Estimated by a model fitted to DFT

Compound, Functional, Ideal work of separation (W_sep) [J m⁻²]
orthorhombic Zr₃AlN(001)/trigonal IrGe₄(101̄1), estimated r2SCAN+rVV10, 2.96
L10 NbIr(110)/α-MoB(001), estimated r2SCAN+rVV10, 5.38